Ti5NaTe8(20-1) surface (No. 12)
functional: ML-RPBE
RPBE-calculated hydrogen adsorption energy ΔE_H*: 0.43 eV

SiN(110) surface (No. 225)
functional: ML-r2SCAN
energy of adsorption of OOH (r²SCAN meta-GGA): 2.91 eV

Ac5SiTe5(001) surface (No. 12)
functional: an ML model of the study of adsorption in HSE06 (starting from r²SCAN's structures)
hydrogen adsorption energy calculated with the HSE06 hybrid functional: -0.33 eV

Hg2PdK3(013) surface (No. 71)
functional: ML-RPBE
ΔE_CH3* (RPBE): 1.03 eV

AlPt2Ni2Ti3Ge4(0001) surface (No. 160)
functional: an ML model of the study of adsorption in HSE06+D4 (starting from r²SCAN's structures)
HSE06+D4 adsorption energy of hydrogen: -0.57 eV

Ta2Nb4C5(131) surface (No. 12)
functional: an ML model of the study of adsorption in HSE06 (starting from r²SCAN's structures)
hydrogen adsorption energy calculated with the HSE06 hybrid functional: -0.55 eV

Ga2CuRh(210) surface (No. 4)
functional: ML-r2SCAN
Ead of O using r²SCAN: 0.17 eV

Pt5Co4(301) surface (No. 139)
functional: ML-RPBE
RPBE-calculated hydrogen adsorption energy ΔE_H*: -0.35 eV

Ir5CoZr2B2(110) surface (No. 127)
functional: ML-RPBE
RPBE-calculated nitrogen adsorption energy ΔE_N*: -0.89 eV

In5VTi2(021) surface (No. 72)
functional: ML-RPBE
RPBE-calculated oxygen adsorption energy ΔE_O*: -1.67 eV

FeCu(110) surface (No. 221)
functional: an ML model of the study of adsorption in HSE06+D4 (starting from r²SCAN's structures)
adsorption energy E_ads of CO calculated using HSE06 with the D4 dispersion correction: -1.72 eV

Zn5Ag2Pt(110) surface (No. 139)
functional: an ML model of the study of adsorption in HSE06+D4 (starting from r²SCAN+rVV10's structures)
HSE06+D4 adsorption energy of oxygen: 0.62 eV

Ni3LiN2O2(310) surface (No. 221)
functional: ML-r2SCAN
Ead of H using r²SCAN: -0.90 eV

Cu2BeSnS4 (I-42m), (102) surface
functional: an ML model of the study of adsorption in HSE06+D4 (starting from r²SCAN's structures)
HSE06+D4 adsorption energy of sulfur: 0.26 eV

AuRu8(301) surface (No. 139)
functional: ML-RPBE
ΔE_OH* (RPBE): 0.02 eV

Sn7Hg2Au6Co6Nb7(001) surface (No. 38)
functional: ML-RPBE
RPBE-calculated oxygen adsorption energy ΔE_O*: 2.41 eV

ZnPd5Zr(001) surface (No. 123)
functional: ML-RPBE
RPBE-calculated carbon adsorption energy ΔE_C*: 2.68 eV

SnGaLaSrO6(010) surface (No. 7)
functional: an ML model of the study of adsorption in HSE06 (starting from r²SCAN's structures)
HSE06 adsorption energy of OH: 0.75 eV

AlCa3N3(100) surface (No. 14)
functional: an ML model of the study of adsorption in HSE06+D4 (starting from r²SCAN's structures)
adsorption energy E_ads of OH calculated using HSE06 with the D4 dispersion correction: -1.09 eV

Na7O6P(20-1) surface (No. 8)
functional: an ML model of the study of adsorption in HSE06 (starting from r²SCAN's structures)
hydrogen adsorption energy calculated with the HSE06 hybrid functional: -0.25 eV

LaMgSi2(001) surface (No. 11)
functional: ML-r2SCAN
energy of adsorption of NH3 (r²SCAN meta-GGA): -0.82 eV

scheelite-type ReRbO4(001) surface
functional: an ML model of the study of adsorption in HSE06+D4 (starting from r²SCAN's structures)
HSE06+D4 adsorption energy of sulfur: 1.59 eV

MgCuAgSiO4(110) surface (No. 82)
functional: an ML model of the study of adsorption in HSE06 (starting from r²SCAN+rVV10's structures)
sulfur adsorption energy calculated with the HSE06 hybrid functional: -0.11 eV

Zr6BN4 (C2/m), (001) surface
functional: an ML model of the study of adsorption in HSE06+D4 (starting from r²SCAN's structures)
adsorption energy E_ads of CO calculated using HSE06 with the D4 dispersion correction: -3.44 eV